Source of all values: a machine-learned model estimating the named method's output, not calculations or measurements. Some random noise has been added.

For reference, the surrogate HSE06 pair binding energy for the 1NN complex of interstitial Co with substitutional Mg on the Si site in SiGe (remark: all defects neutral) is about 1.6 eV.
Our surrogate r2SCAN+rVV10 estimate of the work of separation (relaxed separated slabs minus the joined interface, per unit area, with the impurity on its preferred side) for the Au(111)/MoN-ended δ-MoN-type MoN(11-20) boundary decorated with an amount of H equivalent to 0.38 ML (remark: this method has passed no lab check, and failed one on pairs that react) is 1.66 J/m2.
The interfacial dopant segregation energy obtained with surrogate r2SCAN for the Hf3Si2/Si(111) interface with one Co atom in an interstitial position (remark: an idealized interface) is about -2.8 eV.
If you need the defect binding energy (pair and separate parts all uncharged, positive means bound) for the nearest-neighbour pair of the O monovacancy and a single H atom replacing O in rutile SnO2, surrogate HSE06 gives 0.60 eV.
We consider Sb(0001) on PdCoO2(01-12) (delafossite structure) with B at an areal density of 8.3 nm^-2 trapped beneath the film (remark: this method has passed no lab check, and failed one on pairs that react), for which the surrogate r2SCAN+rVV10 work of separation (relaxed separated slabs minus the joined interface, per unit area, with the impurity on its preferred side) is 0.41 J/m².
